Properties predicted by machine learning for materials that may not exist (not calculations).

Q: What does ML-HSE give for the (110) surface plane of copper(II) metavanadate [No. 15] (from the bulk band edges)?
A: The IP is 9.28 eV.

Q: What does ML-HSE give for the (021) surface plane of distrontium divanadate [No. 12] (from the bulk band edges)?
A: The IP is 8.14 eV.

Q: What does ML-HSE give for the (001) surface plane of ScNa2SbS4 [No. 74] (from the bulk band edges)?
A: The IP is 4.22 eV.

Q: What does ML-r²SCAN give for the (0001) surface plane of diyttrium dioxide sulfide [No. 164] (from the bulk band edges)?
A: The IP is 5.55 eV.

Q: What does ML-r2SCAN+rVV10 give for the (21-1) surface plane of dilanthanum trisulfide [No. 11] (from the bulk band edges)?
A: The IP is 5.68 eV.

Task: estimate the ML-HSE result for the (110) surface of RbZnMoF6 [P4/m] (from the bulk band edges).
Answer: IP 6.08 eV

Q: What does ML-HSE give for the (010) surface plane of MnFeP2O8 [No. 31] (from the bulk band edges)?
A: The IP is 9.28 eV.

Task: estimate the ML-HSE result for the (111) surface plane of gadolinium orthogallate [No. 38] (from the bulk band edges).
Answer: IP 7.29 eV

Task: estimate the ML-HSE result for the (10-11) surface of Hf3N4 [R-3m] (from the bulk band edges).
Answer: IP 5.26 eV

Q: What does ML-HSE give for the (11-1) surface of Mg3PtO2(BiO3)2 [C2/m] (from the bulk band edges)?
A: The IP is 5.48 eV.

Q: What does ML-r²SCAN give for the (101) surface plane of W3Sr5O14 [No. 9] (from the bulk band edges)?
A: The IP is 6.35 eV.

Q: What does ML-r²SCAN give for the (101) surface of Ba9Ge4O [I4/m] (from the bulk band edges)?
A: The IP is 2.29 eV.

Q: What does ML-r2SCAN+rVV10 give for the (111) surface of Rb2MnBr6 [Fm-3m] (from the bulk band edges)?
A: The IP is 6.30 eV.

Q: What does ML-HSE give for the (001) surface plane of In5P3S3 [No. 8] (from the bulk band edges)?
A: The IP is 5.97 eV.

Task: estimate the ML-HSE result for the (001) surface of Li5BiO [P21/c] (from the bulk band edges).
Answer: IP 3.07 eV

Task: estimate the ML-HSE result for the (01-11) surface plane of caesium hexafluorohafnate [No. 164] (from the bulk band edges).
Answer: IP 10.04 eV

Q: What does ML-r²SCAN give for the (111) surface plane of barium hexatitanate [No. 2] (from the bulk band edges)?
A: The IP is 7.20 eV.

Q: What does ML-r2SCAN+U give for the (100) surface plane of Sr5Co2Si2IrO13 [No. 2] (from the bulk band edges)?
A: The IP is 4.55 eV.

Task: estimate the ML-HSE result for the (11-1) surface plane of NiZnSi2O6 [No. 15] (from the bulk band edges).
Answer: IP 8.19 eV

Q: What does ML-r2SCAN+rVV10 give for the (8-3-52) surface plane of RhPrS3 [No. 148] (from the bulk band edges) (remark: 4f levels left out)?
A: The IP is 5.34 eV.

Task: estimate the ML-HSE result for the (001) surface plane of C4H4O6Pb [No. 19] (from the bulk band edges).
Answer: IP 7.18 eV

Task: estimate the ML-HSE result for the (010) surface of Ba11In2AgAs4P5 [C2/c] (from the bulk band edges).
Answer: IP 3.06 eV

Task: estimate the ML-r²SCAN result for the (010) surface plane of Be3CaO4 [No. 40] (from the bulk band edges).
Answer: IP 5.84 eV

Q: What does ML-r²SCAN give for the (001) surface plane of neodymium copper oxide [No. 139] (from the bulk band edges) (remark: 4f levels left out)?
A: The IP is 6.15 eV.